Estimates, from a fitted model

ML-estimated highest phonon frequency [cm^-1]:
Ga-Ni compound Ga2Ni = 225
germanium diphosphide = 427
calcium ytterbium silicide CaYb7Si2 = 215
Rb3BeF5 (space group P4/ncc) = 697
Pb0.4Sn0.6Se = 65.8
cesium platinum silicide Cs2PtSi2 (space group No. 164) = 651
CrNb4Tl15Te9Se8 = 265
Pb0.4Sn0.4In0.2Ge0.08Te0.92 = 133